| crystal | functional | result |
|---|---|---|
| rhombohedral Bi<sub>2</sub>Te<sub>3</sub> (0001)/cubic Si (110) junction | ML-r2SCAN+rVV10 with HSE06 band edges | VBM of Bi<sub>2</sub>Te<sub>3</sub> relative to Si -0.13 eV |
| orthorhombic YF<sub>3</sub> (010)/orthorhombic Ba<sub>2</sub>ZnAs<sub>2</sub> (010) junction | ML-r2SCAN+rVV10 with HSE06 band edges | VBM of YF<sub>3</sub> relative to Ba<sub>2</sub>ZnAs<sub>2</sub> -7.13 eV |